{"compound": "amorphous B49H18N16Si17 (ρ = 2.345 g/cm³)", "method": "ML-r²SCAN+rVV10", "remark": "a learned potential made the glass", "formation energy [eV/atom]": -0.14}
{"compound": "Fe81B14Ta5 glass", "method": "ML-r²SCAN", "remark": "a learned potential made the glass", "formation energy [eV/atom]": 0.07}
{"compound": "amorphous 54SnO2–25.5In2O3–20.4B2O3 (mol%)", "method": "ML-r²SCAN+rVV10", "remark": "a learned potential made the glass", "formation energy [eV/atom]": -1.96}
{"compound": "amorphous Si73H27 at 1.923 g/cm³", "method": "ML-r²SCAN+rVV10", "remark": "a learned potential made the glass", "formation energy [eV/atom]": 0.22}
{"compound": "amorphous Fe42Sb10Se32Te16", "method": "ML-r²SCAN+rVV10", "remark": "a learned potential made the glass", "formation energy [eV/atom]": -0.15}
{"compound": "amorphous 34.5La2O3–47.5HfO2–9.4Al2O3–8.6BaO (mol%)", "method": "ML-r²SCAN+rVV10", "remark": "a learned potential made the glass", "formation energy [eV/atom]": -3.66}
{"compound": "amorphous Ta64Y29Si7 oxide", "method": "ML-r²SCAN+rVV10", "remark": "a learned potential made the glass", "formation energy [eV/atom]": -3.27}
{"compound": "Mo51Hf39P10 glass", "method": "ML-r²SCAN", "remark": "a learned potential made the glass", "formation energy [eV/atom]": -0.10}
{"compound": "amorphous Ge31As4Se65", "method": "ML-r²SCAN+rVV10", "remark": "a learned potential made the glass", "formation energy [eV/atom]": -0.18}
{"compound": "Ni56W34Zr10 glass", "method": "ML-r²SCAN", "remark": "a learned potential made the glass", "formation energy [eV/atom]": 0.07}
{"compound": "amorphous 76.5SiO2–13.6B2O3–9.9Bi2O3 (mol%)", "method": "ML-r²SCAN+rVV10", "remark": "a learned potential made the glass", "formation energy [eV/atom]": -2.65}
{"compound": "amorphous Ge41As19Se40", "method": "ML-r²SCAN+rVV10", "remark": "a learned potential made the glass", "formation energy [eV/atom]": -0.07}
{"compound": "Ni49Nb39B5Ta7 glass", "method": "ML-r²SCAN", "remark": "a learned potential made the glass", "formation energy [eV/atom]": -0.09}
{"compound": "amorphous 87.7HfO2–4.8Ta2O5–5.3SiO2–2.1Al2O3 (mol%)", "method": "ML-r²SCAN+rVV10", "remark": "a learned potential made the glass", "formation energy [eV/atom]": -3.61}
{"compound": "amorphous 68.1Ta2O5–31.9HfO2 (mol%)", "method": "ML-r²SCAN+rVV10", "remark": "a learned potential made the glass", "formation energy [eV/atom]": -3.15}
{"compound": "amorphous As37Zn44S19", "method": "ML-r²SCAN+rVV10", "remark": "a learned potential made the glass", "formation energy [eV/atom]": -0.36}
{"compound": "amorphous Sb26Al14Te60", "method": "ML-r²SCAN+rVV10", "remark": "a learned potential made the glass", "formation energy [eV/atom]": -0.13}
{"compound": "amorphous Bi63Si37 oxynitride with 50% N", "method": "ML-r²SCAN+rVV10", "remark": "a learned potential made the glass", "formation energy [eV/atom]": -1.28}
{"compound": "amorphous Zn61S39", "method": "ML-r²SCAN+rVV10", "remark": "a learned potential made the glass", "formation energy [eV/atom]": -0.61}
{"compound": "amorphous 64.9ZrO2–28.7MgO–6.4Ta2O5 (mol%)", "method": "ML-r²SCAN+rVV10", "remark": "a learned potential made the glass", "formation energy [eV/atom]": -3.43}
{"compound": "Fe45Ni43Ta12 glass", "method": "ML-r²SCAN", "remark": "a learned potential made the glass", "formation energy [eV/atom]": 0.03}
{"compound": "amorphous Zn81Si7In7Sn5 oxide", "method": "ML-r²SCAN+rVV10", "remark": "a learned potential made the glass", "formation energy [eV/atom]": -1.72}
{"compound": "Cu29Co35Ni19Zr17 glass", "method": "ML-r²SCAN", "remark": "a learned potential made the glass", "formation energy [eV/atom]": -0.03}
{"compound": "amorphous Sb20Ge69Te11", "method": "ML-r²SCAN+rVV10", "remark": "a learned potential made the glass", "formation energy [eV/atom]": 0.17}